We used a machine-learned model to estimate what the named method would give for every value below; these are not calculations or measurements. Some random noise has been added.

What does estimated r2SCAN give for the dopant segregation energy (positive if the dopant prefers the semiconductor interior to every interface site) of the H_i defect located at the Si(110)/Nb2Se3 boundary (remark: an idealized interface)? -1.2 eV.
Note on a film of Ti(0001) on Ti-terminated Ti5Si3(10-11) with sulfur at an areal density of 11.5 nm^-2 at the interface (remark: not checked against measurements): relaxed interfacial work of separation with estimated r2SCAN is about 2.0 J/m2.
For germanium substituting for Si in the interfacial region of Hf5Ge3/Si(110) (remark: an idealized interface), the interface segregation energy expected from estimated r2SCAN is -0.11 eV.
The entry for the N_Si–Cr_Si center in diamond cubic Si (Fd-3m, cubic) records the estimated HSE06 E_bind for neutral defects (energy released on pairing) as 2.7 eV.
Method: estimated HSE06; property: binding energy of the complex (neutral defects, positive = bound); structure: a Na-for-Sc substitution complexed with a N-for-O substitution in cubic scandium sesquioxide (Ia-3); value: 0.6 eV.
The estimated r2SCAN value of the interfacial segregation energy for aluminum occupying one Si site located at the Si(111)/PtGa2 (fluorite type) boundary (remark: an idealized interface) is -2.2 eV.
